Values estimated by a neural network for known or invented materials (not simulated directly):

[ML-r2SCAN] Mg3AlVPd2W3 (P2/m, #10): bulk modulus = 136 GPa
[ML-r2SCAN+rVV10] antifluorite Na2Te (110)/β-Mo2N (001) (remark: this method failed a lab check): work of separation = 1.00 J/m²
[an ML model of a dielectric-dependent hybrid+SOC] SrTiO3/NaTaO3 interface, coherently strained to (001)-oriented AgNbO3 (remark: this method failed a lab check): hole barrier from the first layer into the second = 0.55 eV
[ML-r2SCAN] Pt3Pb (Pm-3m), (211) surface: work function = 4.62 eV
[ML-r2SCAN] BeCuSiGeO6 (Fdd2, #43): electronic permittivity = 3.20
[ML-r2SCAN+rVV10] CuSbSe2 (Pnma), (102) surface, from the bulk band edges: ionization energy = 4.84 eV
[ML-r2SCAN] (010) lanthanum tantalate surface (Pna21, #33): ionization energy = 6.51 eV
[ML-r2SCAN+rVV10] Co(O2)2F2 (Pca21, #29) (remark: without LO-TO splitting): highest zone-center phonon frequency = 1575 cm-1
[ML-HSE06] magnesium indium silver selenide (Mg2InAgSe4) (R-3, #148): estimated band gap = 1.89 eV
[ML-r2SCAN+rVV10] trigonal TiS2 (0001)/orthorhombic CaSO4 (100) (remark: this method failed a lab check): work of separation = 0.22 J/m²
[ML-RPBE] TaRhPt2 intermetallic (Amm2, #38), (213) surface: adsorption energy of OOH by RPBE = 2.56 eV
[ML-r2SCAN with HSE06 band edges] Co2Si/diamond (111) interface (remark: this method failed a lab check): electron barrier = 4.34 eV
[ML-r2SCAN+rVV10] silver zinc gallium selenide (AgZnGaSe3) (Cm, #8), neutral silver vacancy, Ag-rich regime: formation energy = 0.28 eV
[ML-r2SCAN+rVV10] pyrochlore La2Zr2O7 (110)/c-BN (111)B (remark: this method failed a lab check): work of separation = 1.74 J/m²
[ML-r2SCAN with HSE06 band edges] TaRh3 on InGaP2(001) (remark: this method failed a lab check): electron barrier = 0.80 eV
[ML-r2SCAN] Si–Ta–O glass (18.7 at.% Si, 12.5 at.% Ta and 68.8 at.% O) (remark: a learned potential made the glass): formation energy = -2.92 eV/atom